## bilayer of MoCoTeO<sub>6</sub>
ML-r²SCAN+rVV10 results
remark: this method failed a lab check
work of separation: 0.54 J/m²

## glassy Ge<sub>41</sub>Si<sub>20</sub>S<sub>39</sub> (at.%)
ML-r²SCAN+rVV10 results
remark: a learned potential made the glass
Young's modulus: 43 GPa

## Rb<sub>2</sub>Li<sub>2</sub>TiS<sub>4</sub> (space group #132)
ML-HSE results
estimated band gap: 3.3 eV

## Al<sub>0.875</sub>Ga<sub>0.125</sub>Sb–GaSb heterointerface on InP(001)
ML-HSE06 + SOC results
remark: this method failed a lab check
electron barrier from the first layer into the second: 0.1 eV

## AlSb–In<sub>0.4375</sub>Al<sub>0.5</sub>Ga<sub>0.0625</sub>As<sub>0.75</sub>P<sub>0.25</sub> heterointerface on In<sub>0.5</sub>Ga<sub>0.5</sub>Sb(001)
ML-HSE06 + SOC results
remark: this method failed a lab check
electron barrier from the first layer into the second: -0.9 eV

## NiPdPtSn (space group P4/nmm)
ML-r²SCAN results
shear modulus: 51 GPa

## BaBPO<sub>5</sub> (space group #152)
ML-r²SCAN results
static permittivity: 8

## Cd<sub>2</sub>CoBr<sub>6</sub> (space group #162)
ML-HSE results
estimated band gap: 3.7 eV

## Bi3Co on amorphous ZrO2 with 2 O/nm² between them
ML-r²SCAN results
remark: a learned potential made the glass; this method failed a lab check
effective work function: 4.6 eV

## Tl<sub>3</sub>NaGe<sub>4</sub>S<sub>6</sub> (space group #62)
ML-r²SCAN results
estimated band gap: 1.5 eV

## PdAu<sub>4</sub>Zn (space group #12), (11-2) face
ML-r²SCAN results
surface energy: 1.0 J/m²

## Cu8Ga7AlO16 (space group P1), neutral Cu vacancy, Cu-rich
ML-r²SCAN results
defect formation energy: -0.1 eV

## WMo2Se6 (space group Cmcm), Se on Mo's site
ML-HSE results
remark: further charges may be stable
transition level above valence band (0/-1): 0.7 eV

## ZnSi2Ag4Se7 (space group Cc)
ML-r²SCAN and r²SCAN+rVV10 results
electronic permittivity: 7.1

## MgAl2C3 (space group P-3m1)
ML-r²SCAN results
bulk modulus: 159 GPa

## NaInP<sub>2</sub>Se<sub>6</sub> (space group #163), (20-21) face, from the bulk band edges
ML-r²SCAN results
ionization potential: 6.0 eV